Estimates, from a fitted model

ML-estimated a-axis lattice constant [Å]:
Cl6Ir2Te9 [I41/a] is 11.89
TbSbRu [P63/mmc] is 6.293
CrNCl0.8I0.2 [No. 129] is 4.594
BaMnFe4O8 [No. 227] is 7.98
Zn0.41Fe0.59Cu2GeSe4 [No. 121] is 5.726
MgTa2Mn3O9 [No. 165] is 5.338
MgB4O7 [No. 227] is 7.36
EuNaTe2 [No. 166] is 4.659
Y(P3C)4 [No. 204] is 11.47
Ca3H8 [No. 162] is 6.075
Ti0.24Te0.017V0.153Zr0.17Mn0.17Co0.17Fe0.08 [No. 194] is 5.432
Li0.018Na0.582Sn2As2 [No. 166] is 6.84
Lu10In2.12Al1.88 [No. 194] is 7.31
GdRh3Si2 [No. 176] is 7.00
SmB2Os3 [No. 191] is 5.603
Er3Si4 [No. 176] is 8.34
LuMgSn [No. 186] is 4.801
TlGdS2 [R-3m] is 4.027
In0.41Sn0.59Te [No. 225] is 6.61
NaLaTe2 [R-3m] is 4.595
NaV3Se2O12 [No. 173] is 7.77
KSnF6 [No. 166] is 7.06
Ge5Pd2 [No. 127] is 7.84
Sr9Al6B2 [I41] is 9.41